Estimates for ideal, clean interfaces

## Fm-3m Pt(100) on P63mc Ru7B3(10-10)
ML-predicted r2SCAN+rVV10 results
W_sep: 4.42 J m⁻²

## P63/mmc TiSe(10-10) on R-3c AlF3(01-12)
ML-predicted r2SCAN+rVV10 results
remark: this method failed a lab check: work of separation
W_sep: 0.65 J m⁻²

## CuAu(101) deposited on Y₂Si₂O₇(110)
ML-predicted r2SCAN+rVV10 results
remark: this method failed a lab check: a work of adhesion's change between two substrates
W_sep: 0.89 J m⁻²

## monoclinic ZrS₃(001) on a cubic SnF₃(100) substrate
ML-predicted r2SCAN+rVV10 results
W_sep: 0.16 J m⁻²

## rhombohedral BiI₃(011̄2) on an orthorhombic Ca₃VN₃(010) substrate
ML-predicted r2SCAN+rVV10 results
W_sep: 0.74 J m⁻²

## P63/mmc V2AlC(10-10) on I4/mmm WSi2(001)
ML-predicted r2SCAN+rVV10 results
W_sep: 2.53 J m⁻²

## orthorhombic Ru₂Si(100) on a hexagonal Dy(0001) substrate
ML-predicted r2SCAN+rVV10 results
W_sep: 4.47 J m⁻²

## Ir(001) deposited on Ti₂N(111)
ML-predicted r2SCAN+rVV10 results
remark: this method has passed no lab check, and failed one on pairs that react
W_sep: 4.72 J m⁻²

## hexagonal K₃Sb(0001) on a loellingite FeAs₂(001) substrate
ML-predicted r2SCAN+rVV10 results
W_sep: 0.82 J m⁻²

## I41/amd YSi2(001) on Pm-3m ScPd3(100)
ML-predicted r2SCAN+rVV10 results
W_sep: 4.54 J m⁻²

## P-3m1 TiTe2(0001) on I-42d CuGaSe2(110)
ML-predicted r2SCAN+rVV10 results
remark: this method failed a lab check: work of separation
W_sep: 0.21 J m⁻²

## rhombohedral CuRhO₂(101̄1) on an orthorhombic SiSe₂(010) substrate
ML-predicted r2SCAN+rVV10 results
W_sep: 0.43 J m⁻²

## orthorhombic CaTi₂O₄(001) on a hexagonal VB₂(101̄1) substrate
ML-predicted r2SCAN+rVV10 results
W_sep: 1.94 J m⁻²

## hexagonal SrAg₅(0001) on a rhombohedral As(0001) substrate
ML-predicted r2SCAN+rVV10 results
W_sep: 0.97 J m⁻²

## P42/mnm ZnF2(100) on Pbcm PbO(100)
ML-predicted r2SCAN+rVV10 results
W_sep: 0.32 J m⁻²

## Fd-3m Bi2Ir2O7(111) on Fm-3m K2SnCl6(111)
ML-predicted r2SCAN+rVV10 results
remark: this method failed a lab check: work of separation
W_sep: 0.66 J m⁻²

## P63/mmc Sr(10-10) on P-3m1 SrMg2N2(0001)
ML-predicted r2SCAN+rVV10 results
remark: this method failed a lab check: work of separation
W_sep: 0.59 J m⁻²

## Fm-3m NaCl(110) on Fm-3m RbBr(110)
ML-predicted r2SCAN+rVV10 results
W_sep: 0.36 J m⁻²

## P63/mmc MnAs(10-10) on P42/mnm CrO2(110)
ML-predicted r2SCAN+rVV10 results
W_sep: 1.21 J m⁻²

## P63/mmc Zr(10-11) on P-6m2 WN(0001)
ML-predicted r2SCAN+rVV10 results
W_sep: 5.56 J m⁻²

## Rh(111) on NbC(001) (rock salt structure)
ML-predicted r2SCAN+rVV10 results
remark: this method has passed no lab check, and failed one on pairs that react
W_sep: 3.64 J m⁻²

## P63/mmc ZrNi3(0001) on P63/mmc Mg(0001)
ML-predicted r2SCAN+rVV10 results
W_sep: 2.63 J m⁻²

## TiSi₂(111) (Fddd) on a cubic AuZn(110) substrate
ML-predicted r2SCAN+rVV10 results
W_sep: 1.91 J m⁻²

## monoclinic Pd₅B₂(100) on a cubic Laves phase LuIr₂(110) substrate
ML-predicted r2SCAN+rVV10 results
W_sep: 3.94 J m⁻²

## Nb(110) on Ta-ended Ta2N(10−11) (ε-Fe2N structure)
ML-predicted r2SCAN+rVV10 results
remark: this method has passed no lab check, and failed one on pairs that react
W_sep: 4.48 J m⁻²

## rhombohedral PdCoO₂(0001) on a cubic Li₂Se(111) substrate
ML-predicted r2SCAN+rVV10 results
remark: this method failed a lab check: work of separation
W_sep: 1.66 J m⁻²

## Sr(001) deposited on Ni₂B(101)
ML-predicted r2SCAN+rVV10 results
remark: this method has passed no lab check, and failed one on pairs that react
W_sep: 2.34 J m⁻²

## hexagonal AuSn(101̄1) on a hexagonal Pt₂Ge(101̄0) substrate
ML-predicted r2SCAN+rVV10 results
W_sep: 2.23 J m⁻²

## bct In(001) on a tetragonal TaRu(110) substrate
ML-predicted r2SCAN+rVV10 results
W_sep: 2.76 J m⁻²

## cubic LaH₂(111) on a trigonal SrMg₂Bi₂(0001) substrate
ML-predicted r2SCAN+rVV10 results
remark: this method failed a lab check: work of separation
W_sep: 1 J m⁻²

## Pnma IrSi(011) on F-43m GaP(100)
ML-predicted r2SCAN+rVV10 results
remark: this method failed a lab check: work of separation
W_sep: 2.04 J m⁻²

## Pbam Y4C5(010) on Pm-3m Ba3SnO(100)
ML-predicted r2SCAN+rVV10 results
W_sep: 1.55 J m⁻²